A fitted model's guesses

ML-r2SCAN+rVV10 with HSE06 band edges predicts that F-43m ZnSe(110) on F-43m GaP(111)A, fit 3 has a valence-band offset (ZnSe minus GaP) of -0.31 eV. ML-r2SCAN+rVV10 with HSE06 band edges predicts that tetragonal MgTa2O6 (100) grown on tetragonal Ga2AsP (112) [zincblende (110)] has a valence-band offset (MgTa2O6 minus Ga2AsP) of -3.51 eV. ML-r2SCAN+rVV10 with HSE06 band edges gives I-4 ZnAl2Se4(100) on Cmcm DyCl3(001) (remark: 4f levels left out) a valence-band offset (ZnAl2Se4 minus DyCl3) of 1.36 eV. ML-r2SCAN+rVV10 with HSE06 band edges predicts that cubic BaO (100) grown on SnSe (010) [Cmcm] has a valence-band offset (BaO minus SnSe) of -1.49 eV. ML-r2SCAN+rVV10 with HSE06 band edges predicts that Pm-3m CsPbF3(110) on Fd-3m La2Hf2O7(110) has a valence-band offset (CsPbF3 minus La2Hf2O7) of 1.51 eV. ML-r2SCAN+rVV10 with HSE06 band edges gives orthorhombic Al4CO4 (110) grown on cubic ScNiSb (110) a valence-band offset (Al4CO4 minus ScNiSb) of -3.12 eV. ML-r2SCAN+rVV10 with HSE06 band edges predicts that hexagonal MgTe (10-10) grown on cubic CdS (110) has a valence-band offset (MgTe minus CdS) of 0.63 eV. ML-r2SCAN+rVV10 with HSE06 band edges predicts that Pnma LaInO3(100) on R-3m YOF(0001) has a valence-band offset (LaInO3 minus YOF) of 0.42 eV. ML-r2SCAN+rVV10 with HSE06 band edges gives cubic MgO (100) grown on orthorhombic BaSiO3 (001) a valence-band offset (MgO minus BaSiO3) of 1.27 eV. ML-r2SCAN+rVV10 with HSE06 band edges predicts that cubic Li2S (111) grown on trigonal CaMg2As2 (0001) has a valence-band offset (Li2S minus CaMg2As2) of -2.31 eV. ML-r2SCAN+rVV10 with HSE06 band edges predicts that cubic NbFeSb (110) grown on tetragonal SrAu2O4 (101) has a valence-band offset (NbFeSb minus SrAu2O4) of 1.49 eV. ML-r2SCAN+rVV10 with HSE06 band edges predicts that hexagonal MoTe2 (0001) grown on orthorhombic RbO (011) has a valence-band offset (MoTe2 minus RbO) of -0.10 eV. ML-r2SCAN+rVV10 with HSE06 band edges gives cubic Bi4Ge3O12 (110) grown on tetragonal CaCrO4 (101) a valence-band offset (Bi4Ge3O12 minus CaCrO4) of 0.81 eV. ML-r2SCAN+rVV10 with HSE06 band edges gives orthorhombic BiTaO4 (110) grown on tetragonal CaCrO4 (110) a valence-band offset (BiTaO4 minus CaCrO4) of 0.98 eV. ML-r2SCAN+rVV10 with HSE06 band edges predicts that cubic RbHgF3 (100) grown on hexagonal Si3N4 (10-10) has a valence-band offset (RbHgF3 minus Si3N4) of -0.65 eV. ML-r2SCAN+rVV10 with HSE06 band edges gives cubic KMgF3 (100) grown on orthorhombic SrCaSn (100) a valence-band offset (KMgF3 minus SrCaSn) of -7.25 eV. ML-r2SCAN+rVV10 with HSE06 band edges predicts that trigonal La2O2Se (01-11) grown on rhombohedral InSe (0001) has a valence-band offset (La2O2Se minus InSe) of 0.55 eV. ML-r2SCAN+rVV10 with HSE06 band edges gives P63/mmc MoTe2(0001) on R-3m RbLuSe2(10-14) a valence-band offset (MoTe2 minus RbLuSe2) of -0.14 eV. ML-r2SCAN+rVV10 with HSE06 band edges predicts that monoclinic BaBiO3 (111) grown on cubic Lu2Ti2O7 (110) has a valence-band offset (BaBiO3 minus Lu2Ti2O7) of 1.76 eV. ML-r2SCAN+rVV10 with HSE06 band edges gives tetragonal AgGaSe2 (101) grown on tetragonal MgSiAs2 (001), coincidence cell 2 a valence-band offset (AgGaSe2 minus MgSiAs2) of -0.28 eV. ML-r2SCAN+rVV10 with HSE06 band edges gives cubic Na2Te (111) grown on cubic Ge (111) a valence-band offset (Na2Te minus Ge) of -1.68 eV. ML-r2SCAN+rVV10 with HSE06 band edges predicts that Fm-3m KF(100) on I41/amd ThSiO4(100) has a valence-band offset (KF minus ThSiO4) of -1.94 eV. ML-r2SCAN+rVV10 with HSE06 band edges gives P4/nmm CaHBr(001) on P42/mnm SnO2(100), fit 2 a valence-band offset (CaHBr minus SnO2) of 1.77 eV. ML-r2SCAN+rVV10 with HSE06 band edges predicts that cubic Si (100) grown on tetragonal Ga2AsP (001) [zincblende (100)] has a valence-band offset (Si minus Ga2AsP) of 0.21 eV. ML-r2SCAN+rVV10 with HSE06 band edges predicts that rhombohedral CaCN2 (01-12) grown on cubic PbF2 (110), coincidence cell 2 has a valence-band offset (CaCN2 minus PbF2) of 2.10 eV. ML-r2SCAN+rVV10 with HSE06 band edges gives tetragonal BaSrTi2O6 (110) [perovskite (100)] grown on tetragonal GeO2 (100) a valence-band offset (BaSrTi2O6 minus GeO2) of 0.88 eV. ML-r2SCAN+rVV10 with HSE06 band edges predicts that cubic K2Se (110) grown on tetragonal SrMoO4 (001) has a valence-band offset (K2Se minus SrMoO4) of 2.81 eV. ML-r2SCAN+rVV10 with HSE06 band edges predicts that tetragonal Na4OI2 (001) grown on cubic GaSb (100) has a valence-band offset (Na4OI2 minus GaSb) of -1.57 eV. ML-r2SCAN+rVV10 with HSE06 band edges gives Pnma Ca2Si(100) on I-42d CuInS2(101) a valence-band offset (Ca2Si minus CuInS2) of 0.79 eV. ML-r2SCAN+rVV10 with HSE06 band edges predicts that monoclinic TiS3 (10-1) grown on monoclinic As2Te3 (201) has a valence-band offset (TiS3 minus As2Te3) of -0.37 eV. ML-r2SCAN+rVV10 with HSE06 band edges gives tetragonal Sr2TiO4 (001) grown on cubic Rb2O (100) a valence-band offset (Sr2TiO4 minus Rb2O) of -1.94 eV. ML-r2SCAN+rVV10 with HSE06 band edges predicts that cubic SrF2 (111) grown on monoclinic La2SiO5 (010) has a valence-band offset (SrF2 minus La2SiO5) of -2.69 eV.